an a-La0.8Zr0.2O1.6/GaN stack was studied in ML-r²SCAN with hybrid band edges (remark: a learned potential made the glass; this method failed a lab check), where its conduction band offset (CBO, barrier for electrons) equals 1.8 eV. Within ML-r²SCAN+rVV10 with HSE06 band edges, Pb(111) deposited on β-YF3-type YF3(001) is found to have a Schottky barrier Φ_n of 4.2 eV. Within ML-HSE06, NaMgDyO4 [Imma] (remark: 4f levels left out) is found to have a predicted bandgap of 4.7 eV. Within ML-r²SCAN, Li6PbCd2O6 [R-3] is found to have a predicted bandgap of 2.7 eV. Within ML-r²SCAN+rVV10, Hf8Ga2SnTe4Ir3 [P-3m1] is found to have a plasma frequency of 2.2 eV. Sc2O3-doped Al2O3 glass (17 mol% Sc2O3) was studied in ML-HSE06 (remark: a learned potential made the glass), where its predicted gap with tail states equals 5.3 eV. Within ML-r²SCAN+rVV10 with HSE06 band edges, a cubic VN(100)/monoclinic Y2S3(10-1) stack (remark: this method failed a lab check) is found to have a Schottky barrier Φ_n of 0.5 eV. the LuMn2O5 (100) surface [Pbam] was studied in ML-r²SCAN, where its valence band maximum below the vacuum level equals 5.3 eV. Within ML-HSE06, Li2YCuP2 [P3m1] is found to have an ε_∞ of 10. Within ML-r²SCAN+U, the (10-2) surface of Tl2NiMnO6 [P21/c] is found to have a valence band maximum below the vacuum level of 6.1 eV. K4Al4Cd4Te9S3 [P-1] was studied in ML-HSE06, where its predicted bandgap equals 2.7 eV. Within ML-r²SCAN+rVV10, NaCl-type KI(110) on top of hexagonal MoS2(0001) (remark: this method failed a lab check) is found to have a work of separation of 0.2 J/m^2. The (11-21) surface of ScMgGe [P-62m] was studied in ML-r²SCAN, where its E_surf equals 1.1 J/m^2. the In0.3125Al0.6875As0.75Sb0.25–Al0.375In0.625P heterointerface, (001) orientation, at the in-plane lattice constant of InP0.875Sb0.125 was studied in ML-HSE06 with spin–orbit coupling (remark: this method failed a lab check), where its valence band offset ΔE_v (positive if lower in In0.625Al0.375P) equals 0.4 eV. Within ML-r²SCAN+rVV10, tetragonal Pt3Ge(211) on top of SiC(110) [F-43m] (remark: this method failed a lab check) is found to have a work of separation of 3.5 J/m^2. the NaSbO3–BiSc0.75Al0.25O3 heterointerface, (001) orientation, at the in-plane lattice constant of PrScO3 was studied in an ML model of a dielectric-dependent hybrid with spin–orbit coupling (remark: this method failed a lab check), where its valence band offset ΔE_v (positive if lower in BiAl0.25Sc0.75O3) equals -1.3 eV.